Surrogate-model predictions

{"compound": "SiC", "system": "interstitial Sr with charge +2, 4H", "method": "ML-estimated HSE06", "rate-limiting migration barrier [eV]": 2.4}
{"compound": "ferroelectric orthorhombic HfO2", "system": "first-neighbour pair formed by substitutional N on the O site and one As atom in place of a host O atom", "method": "surrogate HSE06", "neutral binding energy [eV]": 1.88}
{"compound": "α-Al2O3", "system": "Cu interstitial in the first coordination shell of Zr occupying one Al site", "method": "surrogate HSE06", "binding energy evaluated at the valence band's top [eV]": -1.08}
{"compound": "alpha-quartz SiO2", "space_group": "P3221", "system": "Sr replacing a Si atom next to an O atom at an interstitial site", "method": "ML-HSE06", "binding energy evaluated at mid-gap [eV]": 1.52}